# Neural-network predictions for known or invented materials (not calculations)

With ML-r²SCAN+SOC, we obtain for Zn2SnGeP4 (I-4, #82) a magnitude of the conduction-band spin splitting of 0.0 meV.
With ML-r²SCAN+rVV10, we obtain for AgYTeSe (P6_3mc, #186) a density of 5.93 g/cc.